Surrogate-model predictions

- Fm-3m palladium (100)/I-42d copper aluminum ditelluride (001) interface: surrogate r2SCAN+rVV10 (remark: this method failed a lab check: work of separation) interfacial work of separation 2.62 J/m^2
- Cmcm CaAg (010)/P-1 In4Sn3O12 (001) interface: surrogate r2SCAN+rVV10 (remark: this method failed a lab check: work of separation) interfacial work of separation 2.83 J/m^2
- R-3m copper aluminum oxide (01-12)/I4/m barium calcium tungstate (110) interface: surrogate r2SCAN+rVV10 interfacial work of separation 1.69 J/m^2
- Pm-3n tungsten (111)/Pnma molybdenum digermanide (001) interface: surrogate r2SCAN+rVV10 interfacial work of separation 5.58 J/m^2
- P63/mmc Nb4AlC3 (0001)/Pm-3m NdHg (110) interface: surrogate r2SCAN+rVV10 interfacial work of separation 2.75 J/m^2
- Fm-3m Pt(111) on Fm-3m LiCl(100): surrogate r2SCAN+rVV10 (remark: this method failed a lab check: work of separation) interfacial work of separation 0.56 J/m^2
- Im-3m lithium (100)/P63/mmc Ta4AlC3 (0001) interface: surrogate r2SCAN+rVV10 interfacial work of separation 2.1 J/m^2
- Pn-3m SiC2N4(100) on Pm-3m CsHgF3(100): surrogate r2SCAN+rVV10 interfacial work of separation 0.6 J/m^2
- Pnma hafnium monosilicide (210)/P63/mmc Ti2AlN (0001) interface: surrogate r2SCAN+rVV10 interfacial work of separation 3.9 J/m^2
- R-3m GST124 (0001)/P63/m silicon nitride (0001) interface: surrogate r2SCAN+rVV10 interfacial work of separation 0.97 J/m^2
- Pnma tin sesquisulfide (101)/Immm cesium peroxide (010) interface: surrogate r2SCAN+rVV10 interfacial work of separation 0.34 J/m^2
- F-43m aluminum antimonide (110)/Fd-3m lanthanum hafnate (110) interface: surrogate r2SCAN+rVV10 interfacial work of separation 0.85 J/m^2
- Aea2 Si2CN4(100) on Fm-3m PbF2(110): surrogate r2SCAN+rVV10 interfacial work of separation 0.99 J/m^2
- Cmcm BaPd (010)/Pm-3m ruthenium aluminide (110) interface: surrogate r2SCAN+rVV10 interfacial work of separation 1.61 J/m^2
- Pm-3m VRh3(111) on I41/amd TaBO4(110): surrogate r2SCAN+rVV10 (remark: this method failed a lab check: work of separation) interfacial work of separation 2 J/m^2
- P4/mmm TaRu(110) on P63/mmc Na3As(10-10): surrogate r2SCAN+rVV10 (remark: this method failed a lab check: work of separation) interfacial work of separation 1.48 J/m^2